Surrogate-model predictions for real and hypothetical materials:

When YCu₃Ni₈ intermetallic [No. 12] is calculated with ML-r²SCAN, the bulk resistivity at room temperature is 12.2 uOhm cm. We ran ML-r²SCAN on the cesium iridium phosphide CsIr₂P₂ [No. 139] and found that its bulk modulus K is 75 GPa. We ran ML-r2SCAN+rVV10 on CuZn(110) deposited on BaO-terminated BaSnO₃(001) (remark: this method failed a lab check) and found that its work of separation (WoS) is 0.71 J m⁻². When ordered Mg₀.₄₃₇₅Hg₀.₀₆₂₅Zn₀.₅Te₀.₅Se₀.₅ [No. 1] is calculated with ML-HSEsol, the estimated band gap is 2.27 eV. When Ra and O on each other's sites in Cs8RaTi2O9 [P1] (charge: 0) is calculated with ML-r²SCAN, the formation energy of a pair of neighbouring anti-site defects is 4.72 eV. We ran ML-HSE on substitutional calcium on the cadmium site in ordered Mg₀.₅Cd₀.₅GeAs₂ [No. 82] (remark: further charges may be stable) and found that its donor level (+1/0) above Ev is 0.01 eV. We ran ML-r²SCAN on a (10-1)-oriented surface of Mo₈Pt₂Cu intermetallic [No. 12] and found that its work function Φ is 4.31 eV. When CrOI [C2/m] is calculated with ML-HSE, the electronic part of the relative permittivity (εel) is 5.66.